crystal & theory & remark & unrelaxed work of separation [J/m²] \\
\hline
largely disordered BiTa on amorphous ZrO2 with 2 O/nm² between them & ML-r2SCAN & a learned potential made the glass & 1.94 \\
Rh3Hf on amorphous ZrO2 with 4.5 O/nm² between them & ML-r2SCAN & a learned potential made the glass & 3.88 \\
Mo$_{3}$Sr–HfSiO$_{4}$ interface & ML-r2SCAN & a learned potential made the glass & 2.07 \\
BiAg on amorphous HfSiO4 & ML-r2SCAN & a learned potential made the glass & 0.13 \\